The following values are all machine-learning estimates of the named functional's results, rather than calculations or measurements. Some random noise has been added.

For the segregation energy (negative when the best interface site is more stable than a site inside the semiconductor) of Mg2La on Si(111) with the Al_i defect at the interface (remark: an idealized interface), ML-r2SCAN yields -3.2 eV.
For a system consisting of a single Mn interstitial sitting between the NiP (relaxed from COD 1537574) film and the Si(110) surface (remark: an idealized interface), the ML-r2SCAN segregation energy is about -1.5 eV.
ML-r2SCAN puts the best-site segregation energy for one Sn atom in place of a host Si atom at the boundary between Si(111) and a film of Hf3Si2 (remark: an idealized interface) at -0.7 eV.
Question: For Zn occupying one Ge site at the buried interface of FeGe-covered Ge(001) (remark: an idealized interface), what is the segregation energy (dopant energy at the best interface site minus that inside the semiconductor) in ML-r2SCAN? Answer: about -0.7 eV.
The ML-r2SCAN number for the segregation energy (best interface site versus semiconductor bulk, negative values favour pile-up) of interstitial Zn at the boundary between Ge(110) and a film of Ni2Ge (Co2Si type) (remark: an idealized interface) is -2.60 eV.
Turning to H at an interstitial site at the Si(111) face beneath a layer of Ir (remark: an idealized interface), the ML-r2SCAN segregation energy per atom (most stable interface position minus a position inside the semiconductor) amounts to -1.1 eV.
The predicted segregation energy (energy change on moving the dopant from inside the semiconductor to its most stable interface site) for the Be-on-Si substitution in the interfacial region of Ca/Si(001) (remark: an idealized interface), using ML-r2SCAN, is -2.0 eV.
